# Neural-network predictions

ML-r2SCAN+rVV10 gives the (010) facet of As2Ba2S6 in P21/c, #14 (from the bulk band edges) a valence band maximum below the vacuum level of 6.09 eV. ML-r2SCAN gives the (110) facet of AuGaGe in F-43m, #216 a work function Φ of 4.58 eV.